Estimates for ideal, clean interfaces

Formula; Theory; Remark; Interface separation energy [J m-2]
tetragonal VNi3(112) deposited on rhombohedral MgCN2(01-12); ML-estimated r2SCAN+rVV10; this method failed a lab check: work of separation; 1.17
cubic TiN(100) deposited on tetragonal InGaAs2(001) [zincblende (100)]; ML-estimated r2SCAN+rVV10; this method failed a lab check: work of separation; 1.14
I41md NbP(001) on Pm-3m ScPt3(100); ML-estimated r2SCAN+rVV10; -; 4.83
rhombohedral RbNdS2(10-11) deposited on cubic BAs(110); ML-estimated r2SCAN+rVV10; -; 0.44
tetragonal CuInSe2(110) deposited on orthorhombic BaPbO3(001); ML-estimated r2SCAN+rVV10; -; 1.25
orthorhombic Ru4Si3(001) deposited on TiSi2-type RuAl2(101); ML-estimated r2SCAN+rVV10; this method failed a lab check: work of separation; 3.73
hexagonal TaSi2(0001) deposited on rhombohedral Cs2O(0001); ML-estimated r2SCAN+rVV10; this method failed a lab check: work of separation; 0.51
monoclinic NbTe2(20-1) deposited on monoclinic Nb2Se(001); ML-estimated r2SCAN+rVV10; -; 0.79
orthorhombic La2TiO5(001) deposited on tetragonal WO3(001); ML-estimated r2SCAN+rVV10; -; 0.64
α-Pt2Si(101) deposited on cubic SrMg(100); ML-estimated r2SCAN+rVV10; -; 2.78
Pm-3m Po(100) on P63/mmc Mg(0001); ML-estimated r2SCAN+rVV10; -; 0.9
CsCl-type YbIn(110) deposited on marcasite-type CuSe2(101); ML-estimated r2SCAN+rVV10; -; 2.39
α-Ta(111) deposited on cubic SrHg(100); ML-estimated r2SCAN+rVV10; -; 2.51
I41/amd Sn(100) on Fm-3m Cu(100); ML-estimated r2SCAN+rVV10; -; 2.06
Pm-3m ThTe(110) on C2/m NbAs2(10-1); ML-estimated r2SCAN+rVV10; -; 1.85
bct Pa(110) deposited on orthorhombic GeS(100); ML-estimated r2SCAN+rVV10; this method failed a lab check: work of separation; 2.29
cubic LaSe(100) deposited on spinel Co3O4(100); ML-estimated r2SCAN+rVV10; this method failed a lab check: work of separation; 3.91
TiSi2(001) (Fddd) deposited on trigonal MgO2H2(0001); ML-estimated r2SCAN+rVV10; this method failed a lab check: work of separation; 0.44
rhombohedral Ni3S2(10-11) deposited on tetragonal WB(001); ML-estimated r2SCAN+rVV10; -; 2
cubic AlP(111)B deposited on rhombohedral TlSbTe2(0001); ML-estimated r2SCAN+rVV10; -; 0.3
cubic Co2MnGa(110) deposited on pyrochlore La2Zr2O7(110); ML-estimated r2SCAN+rVV10; this method failed a lab check: work of separation; 1.13
hexagonal Ti(0001) deposited on cubic MgAg(110); ML-estimated r2SCAN+rVV10; -; 2.84
cubic TiN(100) deposited on orthorhombic Ru2Si(001); ML-estimated r2SCAN+rVV10; -; 2.5
hexagonal MoC(10-10) deposited on orthorhombic HfSi(210); ML-estimated r2SCAN+rVV10; -; 3.64